Machine-learning estimates, not calculations

formula; symmetry; case; functional; remark; result
4H-SiC; -; complex of S substituting for C and Ru on the C sublattice at nearest-neighbour separation; ML-estimated HSE06; shallow levels aren't counted; thermodynamic charge transition level (+2/+1) from the valence band 1.89 eV
monoclinic HfO2; P21/c; 1NN complex of the Cr interstitial with Si occupying one Hf site; estimated HSE06; shallow levels aren't counted; +3/+2 level relative to the VBM 2.19 eV
theta-Al2O3; -; Fe_Al substitution beside substitutional fluorine on the oxygen sublattice; surrogate HSE06; shallow levels aren't counted; 0/-1 level, VBM-referenced 5.84 eV
beta-Ga2O3; C2/m; Na on Ga's site next to interstitial N; ML-HSE06; shallow levels aren't counted; transition level above valence band (0/-1) 2.36 eV
bixbyite In2O3; -; nearest-neighbor pair of W on the In site and Cl on the O site; ML-HSE06; shallow levels aren't counted; +4/+3 level relative to the VBM 2.27 eV
wurtzite aluminum nitride; -; pair made of vanadium at an interstitial site and Zr replacing Al; estimated DFT-HSE06; shallow levels aren't counted; ε(3+/2+) − E_v 1.92 eV